Machine-learning estimates for possibly hypothetical materials (not calculations).

ML-r2SCAN meta-GGA predicts that tetragonal Li<sub>3</sub>Sb<sub>3</sub>TiF<sub>16</sub> (P-4) has a bulk modulus K of 21.4 GPa.

ML-r2SCAN+rVV10 predicts that monoclinic NpTl<sub>2</sub>H<sub>4</sub>C<sub>6</sub>NCl<sub>9</sub> (P2<sub>1</sub>) has a bulk modulus K of 14.4 GPa.

ML-r2SCAN meta-GGA predicts that orthorhombic Cs<sub>3</sub>Ca<sub>2</sub>PaO<sub>6</sub> (Amm2) has a bulk modulus K of 64 GPa.

ML-r2SCAN+rVV10 gives SrHf2O5 (P21/c) a bulk modulus K of 144 GPa.